Compound & Symmetry & System & Theory & Remark & Result \\
\hline
AgS₂ & P2/m & - & ML-r²SCAN+rVV10 & - & G 18.9 GPa \\
NiTe₂ contact to monolayer ZrNCl & - & - & ML-r²SCAN+rVV10 with HSE06 band edges & this method failed a lab check & electron barrier height 0.25 eV \\
Tb₁₆B₄Br₂₃ & C2/m & - & ML-PBEsol with spin–orbit coupling & - & ρ(300 K) 180 uOhm cm \\
La5YAg4 & P4/mmm & - & ML-DFT-PBEsol & - & ρ(300 K) 64 uOhm cm \\
ReSi–a-Al₂O₃ interface, interfacial oxygen 4.5 nm⁻² & - & - & ML-DFT-r2SCAN & a learned potential made the glass; this method failed a lab check & EWF 4.61 eV \\
Ta₃NbGa₃Ge₂O₁₈ & P2/c & - & ML-DFT-r2SCAN & - & directionally averaged lattice thermal conductivity κl at 300 K for a monoisotopic composition (Peierls–Boltzmann equation, r2SCAN) 7.3 W/(m K) \\
La₀.₄Si₀.₃₅Zr₀.₂₅O₁.₈ glass & - & - & ML-DFT-r2SCAN & a learned potential made the glass & static dielectric constant 16.6 \\
Ca₂Ni₃P₄ & P4̄m2 & - & ML-DFT-r2SCAN & - & ωp 3.76 eV \\
Co(SiH₄N₂S)₂(SSiN)₂ & P1̄ & - & ML-DFT-HSE06 & - & clamped-ion dielectric permittivity ε(∞) 3.53 \\
Cu₄₁Zr₅₉ glass & - & - & ML-DFT-r2SCAN & a learned potential made the glass & energy of formation -0.02 eV per atom \\
B-ended ZrB₂ (0001) with a Rh (001) overlayer & - & - & ML-r²SCAN+rVV10 & this method failed a lab check & work of separation (WoS) 5.79 J/m² \\
calcium titanate-type MgAl₂O₄ & - & nickel dopant on a magnesium site (Ni_Mg), in the growth limit that most favours this defect & ML-r²SCAN with HSE06 band edges & further charges may be stable & defect formation enthalpy with the Fermi energy at midgap 0.50 eV \\
Sr₂NpHfS₆ & P2₁/c & - & ML-r²SCAN+rVV10 & without LO-TO splitting & highest phonon wavenumber at q = 0 (without LO–TO splitting) 376 cm⁻¹ \\
amorphous As32Sb12Se56 & - & - & ML-DFT-HSE06 & a learned potential made the glass & estimated Eg (without band tails) 2.06 eV \\
Sr₀.₄Si₀.₃₄Al₀.₂₆O₁.₄₇ glass & - & - & ML-r²SCAN+rVV10 & a learned potential made the glass & E-modulus 69 GPa \\
Cr₃Ta₈O₂₄ & Pmm2 & - & ML-r²SCAN+U & - & ωp 1.25 eV \\
a-Al₀.₈Sr₀.₂O₁.₄/4H-SiC insulator-semiconductor interface & - & - & ML-r²SCAN with hybrid band edges & a learned potential made the glass; this method failed a lab check & electron injection barrier 0.86 eV \\
SrLaAuSn & P3̄1m & - & ML-DFT-r2SCAN & - & ωp 1.06 eV \\
ScRhZn & P6̄2m & - & ML-DFT-r2SCAN & - & mean linear CTE at 300 K 12.2 ×10⁻⁶ K⁻¹ \\
PbDyCuSe₃ & Pnma & thallium dopant on a lead site (Tl_Pb), in the growth limit that most favours this defect & ML-r²SCAN+rVV10 with HSE06 band edges & further charges may be stable & defect formation enthalpy with the Fermi energy at midgap -0.22 eV \\
As₂₄Ge₂₇Te₄₉ glass & - & - & ML-r²SCAN+D3 & a learned potential made the glass & ΔEf 0.09 eV per atom \\
Na₆PoO₆ & R3̄ & at T = 300 K & ML-DFT-r2SCAN & - & lattice thermal conductivity κ_pure of isotopically pure material 2.84 W/(m K) \\
Mg30CuFeO32 & P4/mmm & - & ML-r²SCAN+U & without LO-TO splitting & highest phonon wavenumber at q = 0 (without LO–TO splitting) 635 cm⁻¹ \\
MgCoRuSn & F4̄3m & (211) surface plane & an ML model of the study of adsorption in HSE06+D4 (starting from r²SCAN's structures) & - & E_ads(S) from HSE06+D4 -2.64 eV \\